Neither calculated nor measured, every value below is a machine-learned model's estimate of what the named method would find. Some random noise has been added.

The ML-predicted r²SCAN+rVV10 prediction for the interfacial work of separation (both surfaces relaxed, impurity retained by the one that binds it more strongly) of a film of Pd(001) on cubic perovskite-structured SrMoO3(110) with P at an areal density of 10.1 nm^-2 at the interface (remark: this method has passed no lab check, and failed one on pairs that react) is 1.7 J/m^2.
The entry for rutile-structured IrO2(100) covered first with 5.9 atoms of H per square nanometre and then with AgMg(110) (remark: not checked against measurements) records the ML-predicted r2SCAN relaxed film-substrate work of separation as 2.71 J/m^2.
Here the relaxed work of separation (impurity left on the energetically preferred surface) for CoAl(110) on Al-ended aluminium diboride-structured AlB2(0001) with H impurities at 4.7e14 cm⁻² between them (remark: not checked against measurements) is given by ML-predicted r2SCAN as 2.41 J/m^2.
The relaxed work of separation (impurity left on the energetically preferred surface) that ML-predicted r²SCAN+rVV10 assigns to the In(101)/FeB-structured TiSi(210) junction incorporating an amount of F equivalent to 1.07 ML (remark: this method has passed no lab check, and failed one on pairs that react) is 0.70 J/m^2.
For Co(0001) bonded to lithiophosphate-structured Li3PO4(110) with a sheet density of 1.3e15 C atoms per cm² in between (remark: not checked against measurements), we find the ML-predicted r2SCAN relaxed separation energy per unit area to be about 0.5 J/m^2.
Entry for Au(001) in contact with FeB-structured TiSi(110) across an interface containing Cl impurities at 9.0e14 cm⁻² (remark: this method has passed no lab check, and failed one on pairs that react): ML-predicted r²SCAN+rVV10 relaxed work of separation = 0.4 J/m^2.
Next is Ag(111) on spinel-structured MgAl2O4(001) with a sheet density of 2.3e14 N atoms per cm² between them (remark: this method failed a lab check: a work of adhesion's change between two substrates), where ML-predicted r²SCAN+rVV10 puts the interfacial work of separation at 0.8 J/m^2.
Next is delafossite-structured PdCoO2(01-12) coated with Ru(0001), with 2.9e14 atoms/cm² of Cl at the boundary (remark: not checked against measurements), where ML-predicted r2SCAN puts the relaxed work of separation (impurity left on the energetically preferred surface) at 0.41 J/m^2.
With exchange and correlation described by ML-predicted r2SCAN, the work of separation (relaxed, with the impurity staying on whichever surface gives the lower energy) for HfO2(-111) (baddeleyite type) coated with Sb(0001), with Cl at an areal density of 11.5 nm^-2 at the boundary (remark: not checked against measurements) is about 0.2 J/m^2.
For the Na(110)/Ru-ended caesium chloride-structured RuSi(111) stack with an amount of H equivalent to 0.83 ML between the layers (remark: this method has passed no lab check, and failed one on pairs that react), the relaxed work of adhesion at the ML-predicted r²SCAN+rVV10 level of theory is 1.93 J/m^2.
For a system consisting of orthorhombic perovskite-structured SrHfO3(001) coated with Pt(001), with 7.4 B atoms per square nanometre at the boundary (remark: this method failed a lab check: a work of adhesion's change between two substrates), the ML-predicted r²SCAN+rVV10 film-substrate work of separation (including relaxation, with the impurity remaining on the surface where it is more stable) is 2.1 J/m^2.
According to ML-predicted r2SCAN, the work of separation for TiAl(101)/TaN-ended ε-Fe2N-structured Ta2N(11-21) with 8.8 atoms/nm² of C between film and substrate (remark: not checked against measurements) equals 3.77 J/m^2.
Within ML-predicted r²SCAN+rVV10, the separation energy per unit area (after relaxation, impurity kept on the side that minimizes the energy) for the Cd(0001)/B-ended CuAl2-structured Mo2B(001) interface after the addition of 4.1 atoms of F per square nanometre (remark: this method has passed no lab check, and failed one on pairs that react) comes to 1.45 J/m^2.
When Ce(001) on anti-CdI2-structured Ta2C(01-11) with H impurities at 8.6e14 cm⁻² where the two meet (remark: not checked against measurements) is treated with ML-predicted r2SCAN, the relaxed separation work (lower of the values for leaving the impurity on the film or on the substrate) is 2.72 J/m^2.
With the ML-predicted r²SCAN+rVV10 functional, the relaxed adhesion energy (work per area to split the interface, minimized over which surface keeps the impurity) for a film of Cu3Au(111) on fluorite-structured CaF2(111) with S at 0.62 monolayer coverage at the interface (remark: this method failed a lab check: a work of adhesion's change between two substrates) works out to 0.36 J/m^2.
Applied to Ru(0001)/molybdite-structured MoO3(100) with 5.2e14 atoms/cm² of S between film and substrate (remark: not checked against measurements), ML-predicted r2SCAN gives the film-substrate work of separation (including relaxation, with the impurity remaining on the surface where it is more stable) as 0.0 J/m^2.
The ML-predicted r2SCAN number for the relaxed adhesion energy (work per area to split the interface, minimized over which surface keeps the impurity) of Cu(111) in contact with C40-structured TaSi2(0001) across an interface containing N at 3/4 monolayer coverage (remark: not checked against measurements) is about 1.3 J/m^2.
According to ML-predicted r2SCAN, the work of separation after relaxation for an overlayer of Pt(001) on HfO2(101) (tetragonal zirconia type) with 4.5 atoms of Si per square nanometre at the buried interface (remark: not checked against measurements) equals 1.2 J/m^2.
